Machine-learning estimates, not calculations

formula, functional, remark, work of separation [J/m²]
R-3m RbDyO2(10-14)/Pm-3m K3AuO(110), ML-r²SCAN+rVV10, -, 0.4
Pnnm CrB4(001)/P6_3/mmc Mo2GaC(0001), ML-r²SCAN+rVV10, -, 5.6
Pnma Ni2Si(001)/R-3 CaMgC2O6(21-34), ML-r²SCAN+rVV10, this method failed a lab check: work of separation, 0.7
film of Ca(111) on LiGaO2(100), ML-r²SCAN+rVV10, this method failed a lab check: a work of adhesion's change between two substrates, 2.3
R-3m Sb2Te3(0001)/C2/m AlNbO4(20-1), ML-r²SCAN+rVV10, -, 0.2
Pm-3m FeRh(100)/P2_13 RuSi(100), ML-r²SCAN+rVV10, this method failed a lab check: work of separation, 4.2
I4/mcm Ta5Si3(110)/P2_13 RuGe(110), ML-r²SCAN+rVV10, this method failed a lab check: work of separation, 4.3
Cmcm YGe(010)/Fm-3m Yb(100), ML-r²SCAN+rVV10, -, 1.8